Machine-learning estimates for possibly hypothetical materials (not first-principles results):

ML-r2SCAN predicts that Mg14TiCoCu8Ni8 (space group P1, no. 1) has a shear modulus of elasticity of 43 GPa. ML-r2SCAN with HSE06 band edges gives a ZrMo2 contact to aluminum phosphide (001) (remark: this method failed a lab check) an n-type Schottky barrier height of 0.5 eV. ML-r2SCAN+rVV10 predicts that SrAs (space group P-6m2, no. 187) (300 K) has a lattice contribution to thermal conductivity in the isotopically pure limit of 4 W/m·K. ML-r2SCAN gives a-SiO2/(Sc,Tc)Ox/a-HfO2 (Sc:Tc = 75:25 in the interlayer) (remark: a learned potential made the glass; this method failed a lab check; the HfO2 is largely crystalline) a ΔVth of -0.22 V. ML-r2SCAN predicts that glassy Y0.59Si0.37Al0.04O1.69 (remark: a learned potential made the glass) has an E_form of -3.5 eV/atom. ML-r2SCAN+U predicts that AlP3O6 (space group C2, no. 5) has an average electron effective mass of 1.3 mₑ. ML-r2SCAN gives melt-quenched amorphous Fe0.5B0.2P0.15Mg0.15 (remark: a learned potential made the glass) a mass density of 5.5 g/cm^3. ML-r2SCAN+rVV10 with HSE06 band edges gives a tetragonal manganese(II) fluoride (100)/cubic strontium telluride (100) stack, fit 2 a valence band step from SrTe to MnF2 of -2.1 eV. ML-r2SCAN predicts that Zr3W2TiN4 (space group P6_3/mmc, no. 194) has a shear modulus of elasticity of 155 GPa. ML-HSE06+SOC predicts that the junction between GaAs0.3125Sb0.6875 and In0.0625Ga0.9375Sb grown on InAs(001) (remark: this method failed a lab check) has a conduction band step from GaAs0.3125Sb0.6875 to In0.0625Ga0.9375Sb of 0.3 eV. ML-r2SCAN gives the potassium ditungstate (001) surface (space group C2/c, no. 15) a valence band maximum below the vacuum level of 7.3 eV. ML-HSE06 predicts that Pr2GeS5 (space group Pbam, no. 55) (remark: 4f levels left out) has a predicted band gap of 0.3 eV.